Machine-learning estimates, not calculations

ML-r2SCAN+rVV10 gives a film of Fm-3m Ca(100) on P-3m1 La2O3(0001) (remark: this method failed a lab check: work of separation) an ideal work of separation of 1 J/m^2.